Rough figures, taken from calculations and perturbed at random

{"compound": "monoclinic HfO2", "system": "Ba on the Hf sublattice paired with C at a site normally held by O at nearest-neighbour distance", "method": "approximate HSE06", "remark": "Ba_Hf–C_O(-2) has rearranged away from the named sites; the host may rearrange around Ba_Hf–C_O(-2)", "+2/-2 ionization level above the VBM [eV]": 3}
{"compound": "HfZrO4", "space_group": "Pc", "system": "lanthanum substituting for hafnium paired with the oxygen vacancy, an ordered alloy", "method": "approximate HSE06", "energy of the +2/+1 transition above the valence band top [eV]": 0.34}
{"compound": "β-Ga2O3", "system": "Ca_Ga-Ti_Ga pair", "method": "approximate HSE06", "position of the +1/0 level above the VBM [eV]": 0.11}
{"compound": "hafnon (HfSiO4)", "system": "phosphorus replacing a silicon atom next to a Si_Hf substitution", "method": "approximate HSE06", "remark": "P_Si–Si_Hf(-4) may not be converged; the host may rearrange around P_Si–Si_Hf(-4)", "ε(-1/-4) − E_V [eV]": 5.72}
{"compound": "bixbyite Y2O3", "system": "N at a site normally held by O in the first coordination shell of the H_i defect", "method": "approximate HSE06", "E(0/-2) − E_VBM [eV]": 4.92}
{"compound": "bixbyite In2O3", "system": "complex of Mo at a site normally held by In and the Zn_In substitutional defect at nearest-neighbour separation", "method": "approximate HSE06", "remark": "at or just beyond a band edge in HSE06", "thermodynamic charge transition level (+1/0) from the valence band [eV]": 2.99}
{"compound": "wurtzite AlN", "space_group": "P63mc", "system": "substitutional Ti on the Al site paired with Ge substituting for Al at nearest-neighbour distance", "method": "approximate HSE06", "transition level above valence band (-1/-2) [eV]": 5.94}
{"compound": "4H-SiC", "system": "complex of a vacancy on the Si site and an O interstitial", "method": "approximate HSE06", "remark": "v_Si–O_i(0) can rearrange into a lower defect; v_Si–O_i can rearrange into a lower defect", "transition level above valence band (0/-1) [eV]": 2.32}
{"compound": "wurtzite GaN", "system": "N vacancy next to the H_i defect", "method": "approximate HSE06", "remark": "the atom fills the vacancy", "transition level above valence band (+2/0) [eV]": 1.86}
{"compound": "θ-Al2O3", "system": "N_O substitution", "method": "approximate HSE06", "ε(+1/0) − E_V [eV]": 1.38}
{"compound": "monoclinic ZrO2", "space_group": "P21/c", "system": "substitutional C on the O site and one Al atom in place of a host Zr atom on neighbouring sites", "method": "approximate HSE06", "remark": "the host may rearrange around Al_Zr–C_O(+5); Al_Zr–C_O(+5) may not be converged", "ε(+5/+3) above the valence band maximum [eV]": 2.31}
{"compound": "β-Si3N4", "system": "Si vacancy", "method": "approximate HSE06", "remark": "v_Si can rearrange into a lower defect", "-1/-2 ionization level above the VBM [eV]": 1.68}
{"compound": "rhombohedral LaAlO3", "space_group": "R-3c", "system": "O monovacancy adjacent to Mg occupying one Al site", "method": "approximate HSE06", "(0/-1) level measured from the valence band maximum [eV]": 4.23}
{"compound": "zinc-blende SiGe", "system": "nearest-neighbour configuration of one P atom in place of a host Si atom and the Si vacancy, an ordered alloy", "method": "approximate HSE06", "remark": "P_Si–v_Si(+1) can rearrange into a lower defect; P_Si–v_Si can rearrange into a lower defect", "(+1/0) level measured from the valence band maximum [eV]": -0.35}
{"compound": "α-quartz SiO2", "system": "nearest-neighbour pair of interstitial O and Sn at a site normally held by Si", "method": "approximate HSE06", "remark": "the host may rearrange around Sn_Si–O_i(-1)", "transition level above valence band (-1/-2) [eV]": 4.32}
{"compound": "silicon", "system": "C_Si-Zn_Si complex", "method": "approximate HSE06", "location of ε(-1/-2) above the valence band edge [eV]": 0.54}